Predictions of a model fitted to DFT for possibly hypothetical materials.

According to ML-optB86b-vdW, CoPSe (Pmn21) has an estimated E_gap of 0.0 eV.
At the ML-r2SCAN, quasi-harmonic to first order level, CaPtSiO5 (C2/c) shows an αV/3 at 300 K (r2SCAN) of 5 ppm/K.